ML-r2SCAN+rVV10 predicts that AgMgPS4 (Pc) has an electron effective mass of 1.17 m_e.

ML-r²SCAN predicts that LaPtAl4P2 (P4/mmm) has an E_f of -0.94 eV per atom.

ML-r2SCAN+rVV10 predicts that hexagonal Zr (0001)/orthorhombic CaSO4 (001) (remark: this method failed a lab check) has a work per unit area to separate the interface into two free surfaces of 0.83 J m-2.

ML-r²SCAN predicts that indium cobalt molybdenum nitride (In2Co3Mo3N6) (P4_2/mmc, No. 131) has an estimated VBM–CBM gap of 0.00 eV.

ML-r2SCAN with HSE06's shift gives amorphous Te-Y-As-Sb (28 at.% Y, 16 at.% As and 12 at.% Sb, balance Te) (remark: a learned potential made the glass; this method failed a lab check) an estimated Tauc gap of 1.25 eV.

ML-RPBE gives Mo3 S3 Si2 (10-11) (R32, No. 155) a ΔE_ads(OH) at the RPBE level of -0.53 eV.

ML-r²SCAN predicts that K1 S7 Sb2 V1 (C2, No. 5) has an E_f of -0.64 eV per atom.

ML-HSE06 gives potassium uranium oxide (K3U4O12) (Im-3m, No. 229) an estimated VBM–CBM gap of 2.64 eV.

ML-r2SCAN+rVV10 predicts that Au1 Cl1 Fr1 I2 (I4/mmm, No. 139) has a hole mass of 0.177 m_e.

ML-HSE06 gives SnMo2O8 (P-3m1) an estimated VBM–CBM gap of 5.08 eV.

ML-r²SCAN gives the crystalline SiYN2/a-Al2O3 interface (remark: a learned potential made the glass) an unrelaxed work of adhesion of 2.44 J m-2.

ML-r²SCAN gives lithium silver sulfide (Li2AgS6) (Amm2, No. 38) an E_f of -0.47 eV per atom.